Estimates, from a fitted model

Columns: ML-estimated bandgap [eV]; ML-estimated isotropic shear modulus [GPa]
TlGd(PS3)2: 2.8 14.8
LaMn0.6Cd0.4PO: 0.79 37.9
Lu2Mn9Zn3Ge2O28: 1.9 76
K2Ba3Pb3O9F2: 2.4 30.3
KLa0.1Eu0.9SiS4: 1.8 14.4
K2Ir(IO3)6: 2.2 15.1
Ca2AlCrS5: 2.0 34.9
ordered Al1.5Ga0.5S3: 3.6 26.8